Calculated results with some random noise added

## wurtzite BeO, B_Be-F_O pair
approximate HSE06 results
remark: B_Be–F_O can rearrange into a lower defect
binding energy for B_Be(0) + F_O(+1) → B_Be–F_O(+1): 1.23 eV